Machine-learning estimates, not calculations

| compound | space group | system | method | result |
|---|---|---|---|---|
| germanium | - | Ca on Ge's site next to In on Ge's site | ML-HSE06 | binding energy for all-neutral constituents 0.84 eV |
| bixbyite Sc2O3 | - | nearest-neighbor pair of a C_i interstitial and Se on the O site | ML-estimated HSE06 | neutral binding energy 0.53 eV |
| wurtzite BeO | P63mc | Ag_Be substitution paired with C on the O site | surrogate HSE06 | reaction energy gain for Ag_Be(0) + C_O(+1) → Ag_Be–C_O(+1) 3.81 eV |
| monoclinic ZrO2 | - | In_Zr substitution next to W in place of one Zr atom | ML-predicted HSE06 | binding energy of the complex formed via In_Zr(-1) + W_Zr(0) → In_Zr–W_Zr(-1) 0.11 eV |
| 4H-SiC | P63mc | Al on Si's site next to F on Si's site | surrogate HSE06 | binding energy associated with Al_Si(-1) + F_Si(+1) → Al_Si–F_Si(0) 0.89 eV |
| m-HfO2 | - | complex of Al substituting for Hf and a single N interstitial at nearest-neighbour separation | surrogate HSE06 | defect-pair binding energy for Al_Hf(-1) + N_i(-1) → Al_Hf–N_i(-2) 0.33 eV |
| zinc-blende SiGe | F-43m | B on Ge's site next to Pt on Si's site, an ordered alloy | estimated HSE06 | association energy for B_Ge(-1) + Pt_Si(+1) → B_Ge–Pt_Si(0) 0.37 eV |
| hafnon, HfSiO4 | - | C on Hf's site next to P on Hf's site | ML-predicted HSE06 | binding energy (positive if they attract) (C_Hf(0) + P_Hf(+1) → C_Hf–P_Hf(+1)) 1.03 eV |
| α-GaN | - | F replacing a N atom beside C on the Ga site | ML-predicted HSE06 | binding energy of the +3 complex 0.68 eV |
| HfZrO4 | Pc | complex of a N atom occupying an O site and a N_i interstitial, an ordered alloy | ML-predicted HSE06 | charge-conserving binding energy for N_O(+3) + N_i(+2) → N_O–N_i(+5) 0.43 eV |
| Cu2O | Pn-3m | interstitial C atom directly beside a vacancy left by a missing O atom | ML-HSE06 | energy gain upon v_O(0) + C_i(-2) → v_O–C_i(-2) 1.09 eV |
| low quartz (silica) | - | substitutional Cd on the Si site complexed with an interstitial vanadium atom | ML-HSE06 | binding energy for (Cd_Si–vanadium_i)⁺² from Cd_Si⁰ + vanadium_i⁺² (energy released on pairing) 2.39 eV |
| diamond cubic elemental silicon | Fd3̄m, No. 227 | defect pair of a substitutional Sb atom and the vanadium interstitial | estimated HSE06 | binding energy (positive if they attract) (between neutral defects) 0.34 eV |
| zinc-blende GaAs | - | In at a site normally held by Ga adjacent to the F_As substitutional defect | ML-estimated HSE06 | energy lowering upon pairing, F_As(+2) + In_Ga(0) → F_As–In_Ga(+2) 0.32 eV |
| antiferrodistortive SrTiO3 | - | Hf at a site normally held by Ti paired with the F_O substitutional defect at nearest-neighbour distance | estimated HSE06 | binding energy (positive if they attract) (between neutral defects) -0.18 eV |
| h-BN | - | nearest-neighbour pair of Ca occupying one B site and a single B vacancy | ML-predicted HSE06 | binding energy, neutral complex from neutral partners 4.59 eV |
| rutile GeO2 | - | Si occupying one Ge site as a nearest neighbour of an interstitial Mn atom | ML-estimated HSE06 | pair binding energy (Si_Ge(0) + Mn_i(0) → Si_Ge–Mn_i(0)) 0.17 eV |
| bixbyite In2O3 | - | Te-on-O substitution directly beside Zr occupying one In site | ML-predicted HSE06 | energy lowering upon pairing, Te_O(+4) + Zr_In(+1) → Te_O–Zr_In(+5) -1.1 eV |
| α-Al2O3 | - | arsenic replacing an oxygen atom paired with lanthanum at an aluminum site | estimated HSE06 | binding energy associated with As_O(+1) + La_Al(0) → As_O–La_Al(+1) 1.04 eV |
| diamond (C) | - | Cr_i defect next to one Ge atom in place of a host C atom | ML-estimated HSE06 | energy released by the reaction Ge_C(0) + Cr_i(0) → Ge_C–Cr_i(0) 0.86 eV |
| wurtzite AlN | P63mc | As on N's site next to Ti on Al's site | surrogate HSE06 | pair binding energy (As_N(0) + Ti_Al(-1) → As_N–Ti_Al(-1)) 0.68 eV |
| molybdenite (MoS2) | P63/mmc | Y substituting for Mo and Ga at a site normally held by Mo side by side | ML-predicted HSE06 | binding energy for all-neutral constituents 0.65 eV |
| 3C-GaP | - | complex formed by a vanadium interstitial and Ga-site Al | estimated hybrid DFT (HSE06) | E<sub>bind</sub> (> 0 is attractive) for neutral defects 0.15 eV |
| sinoite (Si2N2O) | - | Cd_Si-F_N complex | estimated HSE06 | neutral-state association energy 6.4 eV |
| 2H-WSe2 | - | Na_W substitution beside N at a Se site | ML-estimated HSE06 | binding energy of the 0 complex 0.89 eV |
| rutile SnO2 | - | B on the Sn sublattice next to an interstitial H atom | surrogate HSE06 | binding energy (positive if they attract) (B_Sn(0) + H_i(+1) → B_Sn–H_i(+1)) 0.92 eV |
| romarchite (SnO) | - | complex formed by the chromium interstitial and the vanadium interstitial | ML-estimated HSE06 | binding energy (positive if they attract) (Cr_i(0) + vanadium_i(+1) → Cr_i–vanadium_i(+1)) 0.89 eV |
| rock-salt MgO | - | nearest-neighbor pair of Se replacing an O atom and Ga in place of one Mg atom | ML-predicted HSE06 | reaction energy gain for Ga_Mg(-1) + Se_O(0) → Ga_Mg–Se_O(-1) 0.71 eV |
| rhombohedral LaAlO3 | - | Lu on Al's site next to interstitial H | ML-estimated HSE06 | binding energy with the Fermi level at the valence band's top -0.12 eV |
| β-Ga2O3 | - | substitutional Ba on the Ga site in the first coordination shell of Li at a site normally held by Ga | estimated HSE06 | association energy for Ba_Ga(-1) + Li_Ga(-2) → Ba_Ga–Li_Ga(-3) -0.38 eV |
| crystalline InGaZnO4, with Ga and Zn ordered in rows | - | complex of Sn substituting for Zn and substitutional Zn on the Ga sublattice | estimated HSE06 | binding energy (attraction positive) for Sn_Zn(+2) + Zn_Ga(-1) → Sn_Zn–Zn_Ga(+1) 0.81 eV |
| zinc-blende ZnTe | - | Sn on Zn's site next to interstitial Cu | surrogate HSE06 | binding energy of the pair in charge state +1 0.32 eV |